Surrogate-model predictions

Task: estimate the ML-r2SCAN+rVV10 result for P-31c Ti6O(0001) on C2/m TaAs2(10-1).
Answer: work of separation W_sep 3.3 J/m²